Learned estimates of DFT results for real and hypothetical materials:

With an ML model of a learned potential, we obtain for a-Se$_{51}$Ge$_{24}$Te$_{17}$Si$_8$ a density (d) of 4.1 g/cc.
With ML-r2SCAN+rVV10, we obtain for R-3m KPrTe2(10-14) on Pnma SrSnO3(010), fit 2 (remark: this method failed a lab check) a work of separation (WoS) of 1.3 J/m².
Calculations on a (11-2)-oriented monoclinic Zr$_6$Ge$_2$N surface (C2/m) with ML-DFT-r2SCAN yield a WF of 3.9 eV.
With ML-HSE06 on a learned potential's paths, we obtain for migration of the Be vacancy in orthorhombic Be$_3$MoN$_4$ (Pmn2$_1$) (ion charge: 2, path: the easiest) an E$_m$ of 1.6 eV.
Calculations on monoclinic Sc$_9$Ti$_{16}$N$_{30}$ (C2/m) with ML-DFT-r2SCAN yield an enthalpy of formation of -1.8 eV/atom.
With ML-r2SCAN+U, we obtain for rhombohedral W$_3$Mo$_2$O$_{15}$ (R3c) a hole mass of 6 m₀.
With ML-DFT-r2SCAN, we obtain for the (211) surface of Lu2Hf2O7 (Fd-3m) an adsorption energy E$_{ads}$ of Cl at the r2SCAN level of -2.1 eV.
Calculations on a TiN(100) contact to 1L-SnSe$_2$ with ML-r2SCAN+rVV10 yield an ideal work of separation (unrelaxed) of 1.2 J/m².